Properties predicted by machine learning for materials that may not exist (not calculations):

ScAgGePS6 [P-31c]
functional: ML-r2SCAN+rVV10
predicted direct band gap deformation potential ∂Eg,dir/∂ln V: 1.2 eV

Tl2CrTiF8 [P-1]
functional: ML-r2SCAN+U+rVV10
predicted direct band gap deformation potential ∂Eg,dir/∂ln V: 0.7 eV

(C₃H₅ON₂)(NO₃) [Cc]
functional: ML-r2SCAN+rVV10
predicted direct band gap deformation potential ∂Eg,dir/∂ln V: 1.1 eV

B₂SO₆ [P6₂22]
functional: ML-r2SCAN+rVV10
predicted direct band gap deformation potential ∂Eg,dir/∂ln V: -2.5 eV

Si₂Te₃Se [Cm]
functional: ML-r2SCAN+rVV10
predicted direct band gap deformation potential ∂Eg,dir/∂ln V: 2.7 eV

AgPtAlO₄ [Imma]
functional: ML-DFT-r2SCAN
predicted direct band gap deformation potential ∂Eg,dir/∂ln V: -1.1 eV

C10H18O10Na [P-1]
functional: ML-r2SCAN+rVV10
predicted direct band gap deformation potential ∂Eg,dir/∂ln V: 0.8 eV

NdDy₃S₆ [P2₁/m]
functional: ML-DFT-r2SCAN
remark: 4f levels left out
predicted direct band gap deformation potential ∂Eg,dir/∂ln V: 2.9 eV

BaSrInO₃Cl [P4/nmm]
functional: ML-r2SCAN+rVV10
predicted direct band gap deformation potential ∂Eg,dir/∂ln V: -5.6 eV

AgCuAl₂Te₄ [I4̄2m]
functional: ML-r2SCAN+rVV10
predicted direct band gap deformation potential ∂Eg,dir/∂ln V: -4.0 eV

beta-potassium sulfate
functional: ML-DFT-r2SCAN
predicted direct band gap deformation potential ∂Eg,dir/∂ln V: -6.3 eV

VZn₆Cr₃Cl₃O₁₃ [P1̄]
functional: ML-r2SCAN+U
predicted direct band gap deformation potential ∂Eg,dir/∂ln V: 0.0 eV

AgSnBiSeSO2 [P4/nmm]
functional: ML-DFT-r2SCAN
predicted direct band gap deformation potential ∂Eg,dir/∂ln V: -5.4 eV

Sr₃Zn₅Sc₂O₁₁ [P2/c]
functional: ML-DFT-r2SCAN
predicted direct band gap deformation potential ∂Eg,dir/∂ln V: -2.4 eV

MnTl6O12 [R3m]
functional: ML-r2SCAN+U
predicted direct band gap deformation potential ∂Eg,dir/∂ln V: -1.8 eV

Cd₃GaRhO₆ [R3m]
functional: ML-DFT-r2SCAN
predicted direct band gap deformation potential ∂Eg,dir/∂ln V: -2.0 eV